Machine-learning estimates, not calculations

Within ML-predicted HSE06, F on O's site next to Ga on Zr's site in HfZrO4 (Pc) (an ordered alloy) is found to have a binding energy of the complex (isolated defects minus complex) for F_O^{1-} + Ga_Zr^{1-} → (F_O-Ga_Zr)^{2-} of 1.03 eV.
Within surrogate HSE06, a F interstitial complexed with a Cl interstitial in alpha-Al2O3 (#167) is found to have a binding energy of the complex (isolated defects minus complex) for Cl_i^{1+} + F_i^{0} → (Cl_i-F_i)^{1+} of 1.04 eV.
Within surrogate HSE06, As on Zr's site next to interstitial Na in monoclinic ZrO2 (P21/c) is found to have a binding energy of the complex (isolated defects minus complex) for n-type limit, EF = Ec of 1.1 eV.
Within surrogate HSE06, a Mn interstitial complexed with a Li interstitial in monoclinic HfO2 is found to have a binding energy of the complex (isolated defects minus complex) for Li_i^{1+} + Mn_i^{1-} → (Li_i-Mn_i)^{0} of 0.56 eV.
A Ti-on-In substitution complexed with a N-on-O substitution in cubic In2O3 was studied in ML-predicted HSE06 (remark: shallow levels aren't counted), where its (2+/0) charge transition level above the VBM equals 1.52 eV.
A F interstitial complexed with an In-on-Be substitution in wurtzite BeO (#186) was studied in ML-predicted HSE06, where its binding energy of the complex (isolated defects minus complex) for In_Be^{1-} + F_i^{1-} → (In_Be-F_i)^{2-} equals 0.75 eV.
Within surrogate r²SCAN, Lu migration by the interstitial mechanism in Cu2O (Pn-3m) (cuprite, charge +3) is found to have a migration barrier of 0.85 eV.
Within ML-estimated HSE06, a F interstitial complexed with a vacant In site in InP (indium phosphide) is found to have a binding energy of the complex (isolated defects minus complex) for Va_In^{0} + F_i^{0} → (Va_In-F_i)^{0} of 1.53 eV.
A substitutional Ge impurity complexed with a substitutional Ag impurity in diamond (C) was studied in ML-estimated HSE06 (remark: shallow levels aren't counted), where its donor ionization energy (1+/0) equals 4.14 eV.
Within ML-HSE06, Ag on Ga's site next to Cl on O's site in β-Ga2O3 (C2/m) is found to have a binding energy of the complex (isolated defects minus complex) for neutral pair from neutral constituents of 3.74 eV.
A Be interstitial complexed with a Ga-on-O substitution in MgO (magnesium oxide) was studied in estimated HSE06, where its binding energy of the complex (isolated defects minus complex) for Ga_O^{3+} + Be_i^{2+} → (Ga_O-Be_i)^{5+} equals -1.46 eV.
Interstitial C diffusion in rutile GeO2 (#136) (charge state -2) was studied in surrogate r²SCAN, where its migration barrier equals 1.56 eV.
Interstitial N diffusion in zinc-blende ZnS (#216) (charge state -3) was studied in ML-predicted r²SCAN, where its migration barrier equals 1.71 eV.
The Si self-interstitial complexed with a Be-on-Si substitution in zircon-type HfSiO4 was studied in ML-HSE06 (remark: shallow levels aren't counted), where its (2+/0) charge transition level above the VBM equals 4.38 eV.
Within ML-estimated HSE06, a La-on-Ga substitution complexed with a Hf-on-Ga substitution in GaN (gallium nitride) is found to have a binding energy of the complex (isolated defects minus complex) for Hf_Ga^{1+} + La_Ga^{0} → (Hf_Ga-La_Ga)^{1+} of 0.12 eV.
Be on Ga's site next to Na on Ga's site in zinc-blende GaAs (F-43m) was studied in surrogate HSE06 (remark: shallow levels aren't counted), where its (1-/2-) charge transition level above the VBM equals 0.4 eV.